Note: every value here is a machine-learned estimate of the named method's result; none was calculated or measured. Some random noise has been added.

Estimated pair stabilization energy (energy saved by combining two neutral defects into a neutral complex) for the nearest-neighbour configuration of an interstitial Ta atom and the Br-on-C substitution in 4H-SiC (estimated HSE06): 1.10 eV.
System: C at an interstitial site at the interface that Ge(001) forms with CaGe (remark: an idealized interface); functional: estimated r2SCAN; interface segregation energy: -1.9 eV.
Entry for Cu(111) bonded to N-ended TaN(10-12) (tungsten carbide structure) with N at an areal density of 7.8 nm^-2 in between (remark: this method has passed no lab check, and failed one on pairs that react): estimated r2SCAN+rVV10 separation energy per unit area (after relaxation, impurity kept on the side that minimizes the energy) = about 0.9 J/m².
Question: For the Ni3Ge (Cu3Au type)/Si(001) heterointerface hosting interstitial Cu (remark: an idealized interface), what is the segregation energy (negative when the best interface site is more stable than a site inside the semiconductor) in estimated r2SCAN? Answer: -1.8 eV.
The short answer is that the estimated r2SCAN interfacial segregation energy for a single Mg atom replacing Si at the interface that SiGe(001) forms with WSi2 (remark: an idealized interface) is about -1.5 eV.
Evaluating the pair binding energy for the Bi-on-C substitution and an extra Pd atom between lattice sites on neighbouring sites in SiC (F-43m) (remark: all defects neutral) with estimated HSE06 gives 0.9 eV.
As for a layer of Ag(111) on a substrate of InTaO4(010) (wolframite structure) with 6.0 atoms/nm² of O sandwiched between them (remark: this method failed a lab check: a work of adhesion's change between two substrates), the impurity-modified work of separation with estimated r2SCAN+rVV10 comes out at about 1.06 J/m2.
System: a vacancy with two B and two Si on neighbouring lattice sites in Ge (Fd-3m); functional: estimated HSE06; total binding energy (energy released on assembling the neutral cluster from isolated neutral defects): about 0.0 eV.
For Mn at a site normally held by Ge adjacent to substitutional La on the Si site in SiGe, ordered as zinc blende (the real alloy is random), the estimated HSE06 pair binding strength (energy by which the neutral pair lies below its separate neutral constituents) is 1.73 eV.
The predicted binding energy for Bi on a host lattice site adjacent to an interstitial Cl atom in Ge (Fd-3m) (remark: all defects neutral), using estimated HSE06, is about 0.00 eV.
As for the 1NN complex of Ag at a site normally held by Ge with a substitutional Ag atom in Ge, the binding energy (drop in energy from two distant neutral defects to one neutral pair) with estimated HSE06 comes out at 0.8 eV.
The estimated r2SCAN+rVV10 number for the relaxed film-substrate work of separation of an overlayer of Co(0001) on Al-ended 211 MAX-type V2AlC(0001) with Mn at 9.9 atoms per nm² at the buried interface (remark: this method has passed no lab check, and failed one on pairs that react) is 3.34 J/m².
Here the binding energy (neutral pair relative to its separate neutral parts, positive if bound) for a complex of substitutional Sb on the O site and Te occupying one O site at nearest-neighbour separation in tetragonal SrTiO3 is given by estimated HSE06 as 1.5 eV.
System: the C-on-S substitution immediately neighbouring Ta substituting for W in monolayer WS2; functional: estimated HSE06; complex binding energy (sum of the two neutral formation energies minus that of the neutral pair): 0.5 eV.
In estimated r2SCAN, the segregation energy per dopant atom associated with one Li atom in an interstitial position sitting between the amorphous La2O3 film and the Si(001) surface (remark: an idealized interface; a learned potential made the glass) is about -1.9 eV.
With the estimated r2SCAN functional, the relaxed interfacial work of separation for the Sn(100)/ZnAl2O4(001) (spinel structure) stack with S at a coverage of 0.86 ML between the layers (remark: not checked against measurements) works out to about 0.1 J/m².
For the interfacial segregation energy of the H_i defect at an interface site in the Pt2Sn3 (relaxed from COD 1522860)/Si(001) stack (remark: an idealized interface), estimated r2SCAN yields -1.3 eV.
If estimated r2SCAN is used for PtGe2 (CaCl2 type) on Si(110) with one Pt atom in an interstitial position at the interface (remark: an idealized interface), the resulting best-site segregation energy (interface minus semiconductor interior) is -2.08 eV.
